Surrogate-model predictions

ML-DFT-HSE06 gives the Hf–Se complex (Hf<sub>Ga</sub>–Se<sub>N</sub>) in hexagonal GaN an E<sub>b</sub> for Fermi level at the conduction band minimum (positive = bound) of -0.72 eV. estimated DFT-HSE06 predicts that the Ti–Cl complex (Ti<sub>Al</sub>–Cl<sub>i</sub>) in wurtzite AlN [P6<sub>3</sub>mc] has an E<sub>b</sub> for Ti<sub>Al</sub><sup>×</sup> + Cl<sub>i</sub>′ → (Ti<sub>Al</sub>-Cl<sub>i</sub>)′ (positive = bound) of 0.95 eV.